Estimates, from a fitted model

Columns: ML-estimated highest zone-centre phonon frequency [meV]; ML-estimated enthalpy of formation [eV/atom]; ML-estimated bulk modulus [GPa]; ML-estimated melting point [kelvins]; ML-estimated rigidity modulus [GPa]
Ba3SrNb2P2O14 = 140 -3.14 70 1700 40.6
Ca4Br6O (P63mc) = 47.0 -2.54 29.5 1000 13.7
Sr2Cr0.0564Fe0.4136Ni0.5Te0.94O6 = 94.5 -2.31 143 1800 57
Tm2Te3Ag2S4 = 36.9 -1.02 48.8 1200 19.1
LiBrO3 = 102 -0.74 30.4 570 19.4
CaV2P1.2As0.8O9 = 139 -2.57 81 1300 48.6
Al4P5O13 = 135 -2.69 43.3 950 30.8
CuF (cuprous fluoride) = 34.9 -1.20 62 870 14.3
CdP2C2 = 212 0.50 22.2 650 10.8
Ba0.22Sr0.78MnO3 = 80.4 -2.58 126 1800 69
Co2Sn6W3O17 = 102 -1.73 46.1 1100 26.8
TmF5S2C8 (P212121) = 225 -0.94 12.7 630 5.9
RbCaBeSi2O6F = 141 -3.23 78 1600 44.8
Gd1.99Sm0.01O3 = 72.6 -3.79 131 2500 58
AlBrO = 105 -2.54 36.7 1100 27.1
Gd6MoO12 = 94.0 -3.46 142 2200 65
SrBr1.98Tl0.02 = 17.9 -2.46 26.2 1000 11.5
TmBi2Br0.96Cl0.04O4 (P4/mmm) = 67.9 -2.15 76 1500 36.8
Mg3.44Be0.05Y0.01Sb2 = 34.0 -0.46 39.3 1200 16.4
LiCoAsHO5 = 232 -1.57 81 1100 46.2
FeV4O10 = 114 -2.34 112 1500 48.4
BaY2MgO5 = 83.4 -3.53 124 2200 73
Mg2CuSi2CN5 = 195 -0.89 115 1500 52
CsAgO2 = 80.4 -0.81 27.0 1000 11.3